These calculated values have been blurred a little, so none is exact

Q: What does approximate hybrid DFT (HSE06) give for a silicon–oxygen divacancy in alpha-quartz SiO2 (remark: v_O–v_Si(-2) may not be converged; v_O–v_Si(-4) may not be converged)?
A: The (2-/4-) CTL above the VBM is 7.89 eV.

Task: estimate the approximate hybrid DFT (HSE06) result for the complex formed by an interstitial hydrogen atom and a substitutional fluorine impurity at the oxygen site in rhombohedral LaAlO3.
Answer: (2+/0) CTL above the VBM 3.62 eV

Q: What does approximate hybrid DFT (HSE06) give for S on O's site next to Sn on Hf's site in monoclinic HfO2 (P21/c) (remark: S_O–Sn_Hf(+8) has rearranged away from the named sites; the host may rearrange around S_O–Sn_Hf(+8); S_O–Sn_Hf(+8) may not be converged; the host may rearrange around S_O–Sn_Hf(+6); S_O–Sn_Hf(+6) may not be converged; a level of S_O–Sn_Hf may be missing)?
A: The (8+/6+) CTL above the VBM is 0.56 eV.

Task: estimate the approximate hybrid DFT (HSE06) result for the complex formed by an interstitial hydrogen atom and a substitutional magnesium impurity at the zirconium site in monoclinic ZrO2 (remark: the host may rearrange around Mg_Zr–H_i(+1)).
Answer: (+/-) CTL above the VBM 1.62 eV

Task: estimate the approximate hybrid DFT (HSE06) result for B on Si's site next to interstitial O in 4H-SiC (P63mc) (remark: B_Si–O_i can rearrange into a lower defect).
Answer: (0/-) CTL above the VBM 1.13 eV

Task: estimate the approximate hybrid DFT (HSE06) result for Hf on Al's site next to a vacancy of O in θ-Al2O3 (C2/m) (remark: Hf_Al–v_O(+3) has rearranged away from the named sites).
Answer: (3+/+) CTL above the VBM 3.26 eV

Q: What does approximate hybrid DFT (HSE06) give for the complex formed by an interstitial hydrogen atom and a substitutional hafnium impurity at the lanthanum site in hexagonal La2O3 (P-3m1, trigonal)?
A: The (2+/0) CTL above the VBM is 3.7 eV.

Task: estimate the approximate hybrid DFT (HSE06) result for a monovacancy in Ge (remark: at or just beyond a band edge in HSE06).
Answer: (+/0) CTL above the VBM -0.13 eV